Machine-learning estimates for possibly hypothetical materials (not first-principles results):

Formula; Space group; Method; Remark; Result
SiGe(001)–RhSi interface; -; ML-DFT (r2SCAN); -; interface energy 1.3 J/m²
56Ta2O5-37Al2O3-7Sc2O3 glass (mol%); -; ML-r2SCAN+rVV10; a learned potential made the glass; Young's modulus 106 GPa
monoclinic Br4Cl2K2Nb; C2/m; ML-r2SCAN+rVV10; -; estimated band gap 0.6 eV
amorphous Si51Y37N12 oxynitride with 27% N; -; ML-r2SCAN+rVV10; a learned potential made the glass; density 4.0 g/cm³